# A fitted model's guesses (not calculations)

crystal; method; remark; result
interface of β-Al₁.₅In₀.₂₅Ga₀.₂₅O₃ with β-Al₀.₅In₀.₂₅Ga₁.₂₅O₃ on β-Ga₂O₃(010); an ML model of a dielectric-dependent hybrid+SOC; this method failed a lab check; valence band offset (β-Al₁.₅In₀.₂₅Ga₀.₂₅O₃ relative to β-Al₀.₅In₀.₂₅Ga₁.₂₅O₃) -0.29 eV
KNbO3/NaTa0.5Sb0.5O3 on LaScO3(001); an ML model of a dielectric-dependent hybrid+SOC; this method failed a lab check; valence band offset (KNbO₃ relative to NaTa₀.₅Sb₀.₅O₃) 0.55 eV
interface of NaTaₓSb₁₋ₓO₃ (x = 0.5) with NaTaO₃ on K₀.₅Ag₀.₅TaO₃(001); an ML model of a dielectric-dependent hybrid+SOC; this method failed a lab check; valence band offset (NaTa₀.₅Sb₀.₅O₃ relative to NaTaO₃) -0.28 eV
interface of β-(AlₓIn₁₋ₓ)₂O₃ (x = 0.75) with β-Al₁.₂₅In₀.₂₅Ga₀.₅O₃ on β-Al₀.₂₅In₀.₂₅Ga₁.₅O₃(010); an ML model of a dielectric-dependent hybrid+SOC; this method failed a lab check; valence band offset (β-Al₁.₅In₀.₅O₃ relative to β-Al₁.₂₅In₀.₂₅Ga₀.₅O₃) -0.11 eV
LaYO3/Ba0.5Sr0.5Hf0.25Sn0.75O3 on LaScO3(001); an ML model of a dielectric-dependent hybrid+SOC; this method failed a lab check; valence band offset (LaYO₃ relative to Ba₀.₅Sr₀.₅Hf₀.₂₅Sn₀.₇₅O₃) 0.61 eV
YGa0.25Lu0.75O3/PbSnO3 on Ba0.5Sr0.5Sn0.5Ge0.5O3(001); an ML model of a dielectric-dependent hybrid+SOC; this method failed a lab check; valence band offset (YGa₀.₂₅Lu₀.₇₅O₃ relative to PbSnO₃) -0.13 eV
interface of NaTaO₃ with KₓAg₁₋ₓTaO₃ (x = 0.5) on PbHfO₃(001); an ML model of a dielectric-dependent hybrid+SOC; this method failed a lab check; valence band offset (NaTaO₃ relative to K₀.₅Ag₀.₅TaO₃) -0.12 eV
interface of BaHfₓSn₁₋ₓO₃ (x = 0.5) with LaScₓIn₁₋ₓO₃ (x = 0.75) on Y₀.₅Bi₀.₅ScO₃(001); an ML model of a dielectric-dependent hybrid+SOC; this method failed a lab check; valence band offset (BaHf₀.₅Sn₀.₅O₃ relative to LaSc₀.₇₅In₀.₂₅O₃) -0.62 eV
interface of LaScO₃ with PbZrₓTi₁₋ₓO₃ (x = 0.5) on SrZr₀.₅Hf₀.₅O₃(001); an ML model of a dielectric-dependent hybrid+SOC; this method failed a lab check; valence band offset (LaScO₃ relative to PbZr₀.₅Ti₀.₅O₃) -0.91 eV
interface of KₓAg₁₋ₓNbO₃ (x = 0.5) with KNbO₃ on Sr₀.₅Pb₀.₅SnO₃(001); an ML model of a dielectric-dependent hybrid+SOC; this method failed a lab check; valence band offset (K₀.₅Ag₀.₅NbO₃ relative to KNbO₃) 0.15 eV
interface of β-AlInₓGa₁₋ₓO₃ (x = 0.5) with β-(InₓGa₁₋ₓ)₂O₃ (x = 0.25) on β-Al₁.₂₅Ga₀.₇₅O₃(010); an ML model of a dielectric-dependent hybrid+SOC; this method failed a lab check; valence band offset (β-AlIn₀.₅Ga₀.₅O₃ relative to β-In₀.₅Ga₁.₅O₃) -0.09 eV
β-Al0.5Ga1.5O3/β-In0.5Ga1.5O3 on β-Ga2O3(−201); an ML model of a dielectric-dependent hybrid+SOC; this method failed a lab check; valence band offset (β-Al₀.₅Ga₁.₅O₃ relative to β-In₀.₅Ga₁.₅O₃) -0.32 eV